Surrogate-model predictions

formula  symmetry  case  functional  migration barrier [eV]
hexagonal WSe2  P6_3/mmc  Ca interstitial migration, bulk 2H, q = +2  surrogate r2SCAN  1.47
cubic ZnS  F-43m  As interstitial migration, zinc-blende, q = +3  ML-estimated r2SCAN  1.18
C  Fd-3m  Ga migration by the vacancy mechanism, diamond-cubic, on C's site, paired with a vacancy of C, charge +1  ML-estimated r2SCAN  7.92
cubic Si  Fd-3m  Zr interstitial migration, diamond-cubic, q = +4  ML-r2SCAN  1.93
rhombohedral TaLiO3  R3c  migration of the I_O–V_O pair, rhombohedral, q = +3  surrogate r2SCAN  2.54
trigonal SiO2  P3_221  vanadium interstitial migration, α-quartz, q = 0  ML-predicted r2SCAN  0.69
cubic GaAs  F-43m  Hf interstitial migration, zinc-blende, q = +1  ML-estimated r2SCAN  1.78
cubic SiC  F-43m  P interstitial migration, 3C, q = -1  estimated HSE06  1.61
hexagonal MoS2  P6_3/mmc  Cl interstitial migration, bulk 2H, q = +1  ML-estimated r2SCAN  0.75
cubic GaP  F-43m  Ni interstitial migration, zinc-blende, q = +1  ML-r2SCAN  0.48
monoclinic HfO2  P2_1/c  N interstitial migration, monoclinic, q = -3  estimated r2SCAN  2.33
trigonal GeO2  P3_121  C interstitial migration, α-quartz, q = +4  ML-predicted r2SCAN  1.31